Rough figures, taken from calculations and perturbed at random.

In the approximate hybrid DFT (HSE06) description of In migration by the interstitial mechanism in Y3Al5O12 (Ia-3d, garnet, charge +3), the migration barrier (in all three dimensions) is about 1.24 eV.
The entry for the Si0.5Ge0.5/Si(111) heterojunction with N on an interfacial Ge or Si site (1.95 x 10^14 cm^-2) (remark: another sort of site lies lower; the alloy is an ordered stand-in) records the approximate DFT (r2SCAN) energy relative to the main interface site (in place of Si, in the sixth atomic layer of Si) as 0.19 eV.
The short answer is that the approximate DFT (r2SCAN) segregation energy (from the interior of Al0.25Ga0.75As) for Si replacing Al or Ga at the interface of Al0.25Ga0.75As grown on GaAs(001) (1.56 x 10^14 cm^-2) is about -0.1 eV.
This section concerns the S_N–C_N complex in GaN, whose binding energy (positive if they attract) (C_N(0) + S_N(+1) → C_N–S_N(+1)) in approximate DFT (r2SCAN) is 0.12 eV.
At the approximate hybrid DFT (HSE06) level, the binding energy (positive if they attract) (N_O(+7) + H_i(+1) → N_O–H_i(+8)) for the H_i–N_O complex in anatase TiO2 (I41/amd) (remark: the host may rearrange around N_O–H_i(+8); N_O–H_i(+8) may not be converged; the host may rearrange around N_O(+7); N_O(+7) may not be converged) is -0.41 eV.
In this work, the segregation energy (from the interior of Si) for the sodium interstitial defect at the interface formed by Si0.5Ge0.5 on the (111) face of silicon (0.65 x 10^14 cm^-2) (remark: the alloy is an ordered stand-in) at the approximate DFT (r2SCAN) level is -0.27 eV.
When Ge_i diffusion in ZnSe (neutral) is treated with approximate DFT (r2SCAN), the migration barrier (in all three dimensions) is 0.47 eV.
